{"compound": "CaRhGe3", "space_group": "I4mm", "method": "ML-r2SCAN meta-GGA", "mean phonon frequency [cm^-1]": 151}
{"compound": "monoclinic KLuGeS4", "space_group": "No. 4", "method": "ML-r2SCAN+rVV10", "mean phonon frequency [cm^-1]": 198}
{"compound": "Pt6Ga7", "space_group": "C2221", "method": "ML-r2SCAN meta-GGA", "mean phonon frequency [cm^-1]": 134}
{"compound": "tetragonal Pt2ZrS4", "space_group": "No. 91", "method": "ML-r2SCAN meta-GGA", "mean phonon frequency [cm^-1]": 220}
{"compound": "rhombohedral LiCoCr4S8", "space_group": "No. 166", "method": "ML-r2SCAN meta-GGA", "mean phonon frequency [cm^-1]": 253}
{"compound": "orthorhombic Pr2TiO4Te", "space_group": "No. 47", "method": "ML-r2SCAN meta-GGA", "mean phonon frequency [cm^-1]": 288}
{"compound": "rhombohedral BiInTe3", "space_group": "No. 160", "method": "ML-r2SCAN+rVV10", "mean phonon frequency [cm^-1]": 86}
{"compound": "tetragonal Sr4Li2C6Se", "space_group": "No. 113", "method": "ML-r2SCAN meta-GGA", "mean phonon frequency [cm^-1]": 380}
{"compound": "Sr3CuSbO6", "space_group": "P-1", "method": "ML-r2SCAN meta-GGA", "mean phonon frequency [cm^-1]": 287}
{"compound": "Mg8Ti3In3SnRu4", "space_group": "C2/m", "method": "ML-r2SCAN meta-GGA", "mean phonon frequency [cm^-1]": 184}
{"compound": "orthorhombic SnCOS", "space_group": "No. 29", "method": "ML-r2SCAN meta-GGA", "mean phonon frequency [cm^-1]": 393}
{"compound": "Ba2LaCu2NbO8", "space_group": "C2/m", "method": "ML-r2SCAN meta-GGA", "mean phonon frequency [cm^-1]": 282}
{"compound": "orthorhombic Fe2C", "space_group": "No. 58", "method": "ML-r2SCAN meta-GGA", "mean phonon frequency [cm^-1]": 340}
{"compound": "orthorhombic KNaTiF6", "space_group": "No. 19", "method": "ML-r2SCAN meta-GGA", "mean phonon frequency [cm^-1]": 267}
{"compound": "orthorhombic BaFCl", "space_group": "No. 62", "method": "ML-r2SCAN+rVV10", "mean phonon frequency [cm^-1]": 155}
{"compound": "rhombohedral Tl2ScIrO6", "space_group": "No. 148", "method": "ML-r2SCAN meta-GGA", "mean phonon frequency [cm^-1]": 299}
{"compound": "cubic K8Ga5H15", "space_group": "No. 203", "method": "ML-r2SCAN meta-GGA", "mean phonon frequency [cm^-1]": 505}
{"compound": "monoclinic In3GaS4", "space_group": "No. 6", "method": "ML-r2SCAN meta-GGA", "mean phonon frequency [cm^-1]": 178}
{"compound": "BaTiN2", "space_group": "Cmce", "method": "ML-r2SCAN meta-GGA", "mean phonon frequency [cm^-1]": 333}
{"compound": "rhombohedral AgAlS2", "space_group": "No. 166", "method": "ML-r2SCAN meta-GGA", "mean phonon frequency [cm^-1]": 233}
{"compound": "half-Heusler ZrNiBi", "method": "ML-r2SCAN meta-GGA", "mean phonon frequency [cm^-1]": 126}
{"compound": "monoclinic ZnSiAg2Se12S4", "space_group": "No. 8", "method": "ML-r2SCAN meta-GGA", "mean phonon frequency [cm^-1]": 162}
{"compound": "trigonal Sr2Zn2F2GeS", "space_group": "No. 156", "method": "ML-r2SCAN meta-GGA", "mean phonon frequency [cm^-1]": 170}
{"compound": "triclinic UPdSe4S6Br2", "space_group": "No. 2", "method": "ML-r2SCAN+rVV10", "mean phonon frequency [cm^-1]": 181}
{"compound": "RaGaTaO5", "space_group": "I4/mmm", "method": "ML-r2SCAN meta-GGA", "mean phonon frequency [cm^-1]": 333}
{"compound": "rhombohedral La2SF4", "space_group": "No. 166", "method": "ML-r2SCAN meta-GGA", "mean phonon frequency [cm^-1]": 218}
{"compound": "triclinic BiGaBr6", "space_group": "No. 2", "method": "ML-r2SCAN+rVV10", "mean phonon frequency [cm^-1]": 110}
{"compound": "monoclinic Nd2ScOsO6", "space_group": "No. 14", "method": "ML-r2SCAN meta-GGA", "mean phonon frequency [cm^-1]": 321}
{"compound": "rhombohedral RbSbF6", "space_group": "No. 148", "method": "ML-r2SCAN meta-GGA", "mean phonon frequency [cm^-1]": 273}
{"compound": "orthorhombic VAuAs", "space_group": "No. 62", "method": "ML-r2SCAN meta-GGA", "mean phonon frequency [cm^-1]": 151}
{"compound": "monoclinic MgScO(AsO4)", "space_group": "No. 14", "method": "ML-r2SCAN meta-GGA", "mean phonon frequency [cm^-1]": 407}
{"compound": "tetragonal Cs3TiOF5", "space_group": "No. 107", "method": "ML-r2SCAN meta-GGA", "mean phonon frequency [cm^-1]": 215}